Machine-learning estimates, not calculations

Formula; Functional; Remark; Interfacial work of separation [J/m2]
tetragonal MgGeAs₂(100) deposited on triclinic Nb₂Se₉(010); surrogate r2SCAN+rVV10; -; 0.6
cubic ScPt(110) deposited on tetragonal AgTcO₄(112); surrogate r2SCAN+rVV10; this method failed a lab check: work of separation; 2.9
trigonal MgBr₂(0001) deposited on rhombohedral RbNdO₂(0001); surrogate r2SCAN+rVV10; -; 0.2
cubic ScPd₃(100) deposited on cubic Fe(110); surrogate r2SCAN+rVV10; -; 3.8
Os(0001) on Ti-ended Ti3AlC2(0001) (312 MAX structure); surrogate r2SCAN+rVV10; this method has passed no lab check, and failed one on pairs that react; 5.7
P-6m2 MoP(0001) on Pm-3m Ni3Si(111); surrogate r2SCAN+rVV10; -; 4.8
tetragonal V₃S(110) deposited on cubic Li₂Te(110); surrogate r2SCAN+rVV10; this method failed a lab check: work of separation; 0.9
tetragonal WB(001) deposited on cubic ZrO₂(111); surrogate r2SCAN+rVV10; this method failed a lab check: work of separation; 1.3
cubic PmPo(100) deposited on tetragonal Zr₂Ni(110); surrogate r2SCAN+rVV10; -; 2.1
trigonal Ni₂In₃(011̄1) deposited on cubic TmNiSb(110); surrogate r2SCAN+rVV10; this method failed a lab check: work of separation; 1.9
P63/mmc Ti2AlN(0001) on Fd-3m YPt2(111); surrogate r2SCAN+rVV10; -; 4.8
hexagonal TiSe(101̄0) deposited on orthorhombic CaH₂(100); surrogate r2SCAN+rVV10; this method failed a lab check: work of separation; 1.8
rhombohedral InF₃(011̄2) deposited on orthorhombic Ge₂ON₂(100); surrogate r2SCAN+rVV10; -; 2.7
tetragonal CuAl₂(110) deposited on hexagonal LaSeF(0001); surrogate r2SCAN+rVV10; this method failed a lab check: work of separation; 1.1
cubic YbHg(111) deposited on orthorhombic Ti₃B₄(001); surrogate r2SCAN+rVV10; -; 2.1
cubic Si(110) deposited on tetragonal PdS(110); surrogate r2SCAN+rVV10; -; 2
cubic Au(100) deposited on cubic Nb₃Te(100); surrogate r2SCAN+rVV10; -; 3.3
Pnma LaCrO3(100) on Pnma CaSnO3(001); surrogate r2SCAN+rVV10; -; 3.3
orthorhombic LiC(011) deposited on rhombohedral BaSnF₆(101̄0); surrogate r2SCAN+rVV10; -; 0.4
tetragonal V₃B₂(201) deposited on hexagonal Zr₅Al₃C(101̄0); surrogate r2SCAN+rVV10; -; 4.1
I4/mmm Mn2Au(103) on P-6m2 MoP(10-10); surrogate r2SCAN+rVV10; -; 2.9
cubic Au(100) deposited on orthorhombic BaI₂(101); surrogate r2SCAN+rVV10; this method failed a lab check: work of separation; 0.7
I41md NbP(101) on P63/mmc MoSe2(0001); surrogate r2SCAN+rVV10; this method failed a lab check: work of separation; 0.5
I-42d CuAlS2(101) on P42/mmc PtS(110); surrogate r2SCAN+rVV10; -; 1.2
Y(0001) on SrMoO4(001) (scheelite structure); surrogate r2SCAN+rVV10; this method failed a lab check: a work of adhesion's change between two substrates; 2.1
cubic YSe(100) deposited on cubic CoS₂(100); surrogate r2SCAN+rVV10; -; 2.5
cubic GaP(100) deposited on tetragonal Cu₂ZnSnS₄(100); surrogate r2SCAN+rVV10; -; 2.9
hexagonal NbAu₂(101̄1) deposited on cubic Au(110); surrogate r2SCAN+rVV10; -; 2.7
trigonal BiPO₄(0001) deposited on cubic PbF₂(111); surrogate r2SCAN+rVV10; -; 0.8
Pnma PdSi(011) on P6/mmm SrPd5(10-10); surrogate r2SCAN+rVV10; -; 3.6
orthorhombic YSi(001) deposited on hexagonal GaN(101̄0); surrogate r2SCAN+rVV10; this method failed a lab check: work of separation; 2.5
orthorhombic InGaN₂(010) [wurtzite (10-10)] deposited on orthorhombic CaCl₂(100); surrogate r2SCAN+rVV10; -; 0.6